LiRhO2(0001)/BeS(110) junction by ML-r²SCAN+rVV10 (remark: this method failed a lab check) => interface separation energy 0.35 J m⁻²
NiAl(110) on Y2Si2O7(110) (thortveitite structure) by ML-r²SCAN+rVV10 (remark: this method failed a lab check) => work of interfacial separation per unit area 0.96 J m⁻²
monoclinic Ru3GaSe5 in No. 8 by ML-r²SCAN+rVV10 => compression modulus 97 GPa
NaSrTa2O6 in R-3 by ML-r²SCAN => shear modulus of elasticity 92 GPa
Ba2PdF6(100) on BaO(100) by ML-r²SCAN+rVV10 with HSE06 band edges => valence-band offset (film minus the substrate) -2.08 eV
BaLa3Cu in C2 by ML-r²SCAN => Drude plasma frequency 1.72 eV
cubic TiSi7Sn8 in No. 216 by ML-r²SCAN+rVV10 => shear modulus of elasticity 31.3 GPa
tetragonal Ba4Si3TiO12 in No. 123 by ML-HSE06 with spin-orbit coupling where it matters, over all directions => average electron effective mass 2.38 mₑ
tetragonal ScAlF6 in No. 84, (100) face by ML-r²SCAN => surface energy per unit area 0.74 J m⁻²
monoclinic K4Ge2O[Nd4O8(OH)]2 in No. 15 by ML-r²SCAN => hole effective mass 10.9 mₑ
Ni2Si(210) (Co2Si structure) with a Co(0001) overlayer by ML-r²SCAN+rVV10 (remark: this method failed a lab check) => work of interfacial separation per unit area 4.08 J m⁻²
tetragonal SrHf2Ag5Ru2 in No. 123 by ML-r²SCAN => formation energy per atom -0.17 eV/atom
monoclinic MgCu24Al7 in No. 8 by ML-r²SCAN => formation energy per atom -0.15 eV/atom
orthorhombic Y2CuO4 in No. 64, (001) face, from the bulk band edges by ML-r²SCAN => ionisation energy 5.45 eV
monoclinic BaCrP2O7 in No. 14 by ML-r²SCAN+U and PBEsol+U => ε_s 8.1
triclinic BeZnTe2 in No. 1 by ML-HSE06 => estimated E_gap 2.65 eV
tetragonal MgBeSn2As4 in No. 82, Li_{Be} by ML-r²SCAN+rVV10 with HSE06 band edges (remark: further charges may be stable) => ε(−/0) − E_v 0.03 eV
TaYIn2 in Cmmm, (111) surface by ML-r²SCAN => surface energy per unit area 1.26 J m⁻²
MnBe3NbV3S8 in P-4m2, (201) surface by ML-RPBE => adsorption energy of atomic hydrogen at the GGA-RPBE level -0.31 eV
Al0.63Si0.37O1.685 glass by ML-HSE06 (remark: a learned potential made the glass) => estimated bandgap with tail states 5.58 eV
BP(110) on Ba3V2O8(0001) by ML-r²SCAN+rVV10 with HSE06 band edges => valence-band offset (film minus the substrate) -0.16 eV
Ca0.5Pb0.5TiO3/LaAl0.5Sc0.5O3 on SrTiO3(001) by an ML model of a dielectric-dependent hybrid+SOC (remark: this method failed a lab check) => valence-band offset (first layer minus the second layer) 1.44 eV
tetragonal Zn3B8SbClO17 in No. 141, (101) face by ML-r²SCAN => ionisation energy 7.18 eV
hexagonal Zr6SiAs2 in No. 189, (10-11) face by an ML model of the study of adsorption in HSE06 (starting from r²SCAN's structures) => HSE06 adsorption energy of H -1.48 eV